- hexagonal CdS(0001)A/orthorhombic SrV2O6(101) heterointerface: ML-r²SCAN+rVV10 with HSE06 band edges valence offset (film less substrate) 2.10 eV